Estimated by a model fitted to DFT

Calculations on interstitial Co beside a La_Hf substitution in monoclinic HfO2 [P21/c] with ML-predicted HSE06 (remark: shallow levels aren't counted) yield a ε(+1/0) referenced to the valence band edge of 3 eV. Calculations on Cu on Zr's site next to interstitial Co in HfZrO4 [Pc] (an ordered alloy) with estimated HSE06 (remark: shallow levels aren't counted) yield a -2/-3 thermodynamic level (from VBM) of 4.65 eV. Calculations on substitutional tantalum on the gallium sublattice paired with an iron interstitial in hexagonal GaN with estimated HSE06 (remark: shallow levels aren't counted) yield a transition level above valence band (+4/+3) of 0.12 eV. Calculations on Cl on C's site next to Sc on Si's site in 4H-SiC [P63mc] with ML-HSE06 (remark: shallow levels aren't counted) yield a (-1/-2) level measured from the valence band maximum of 3.11 eV. Calculations on the Ag_Si-As_Si pair in silicon with estimated HSE06 (remark: shallow levels aren't counted) yield a transition level above valence band (0/-1) of 0.83 eV.